Rough figures, taken from calculations and perturbed at random

At the approximate r2SCAN level, vacancy-mediated N_As (V_As partner) in the +1 charge state in InGaAs2 (ordered zinc-blende) shows a migration barrier (along [1 0 0]) of 2.35 eV.

According to approximate HSE06, P on C's site next to a vacancy of C in 4H-SiC has a pair binding energy (P_C(+1) + v_C(0) → P_C–v_C(+1)) of 0.95 eV.

At the approximate r2SCAN level, B migration by the interstitial mechanism in HfSiO4 [I41/amd] (zircon-type, charge +3) shows a kinetic barrier to long-range diffusion (along [0 0 1]) of 0.75 eV.

At the approximate HSE06 level, an interstitial H atom and Ga occupying one Mg site side by side in rock-salt MgO shows a neutral complex dissociation energy of 3.2 eV.

According to approximate HSE06, Ca on the Al sublattice directly beside the Ga-on-Al substitution in α-Al2O3 [R-3c] (remark: some electrons of Ca_Al–Ga_Al(-3) may be the host's own; some electrons of Ga_Al(-2) may be the host's own) has a binding energy (positive if they attract) (Ca_Al(-1) + Ga_Al(-2) → Ca_Al–Ga_Al(-3)) of -0.5 eV.

At the approximate HSE06 level, Mg at a Ga site beside substitutional Ga on the As sublattice in zinc-blende GaAs shows a binding energy when E_F lies at mid-gap of 0.63 eV.

At the approximate HSE06 level, the first-neighbour pair formed by a vacant Si site and a single Hf atom replacing Si in β-Si3N4 (remark: the host may rearrange around Hf_Si–v_Si(-1); the host may rearrange around Hf_Si–v_Si(-2); Hf_Si–v_Si can rearrange into a lower defect) shows an energy of the -1/-2 transition above the valence band top of 1.08 eV.

At the approximate HSE06 level, Sn at a Ga site beside Li in place of one Zn atom in crystalline InGaZnO4, with Ga and Zn ordered in rows shows a transition level above valence band (+2/+1) of -0.36 eV.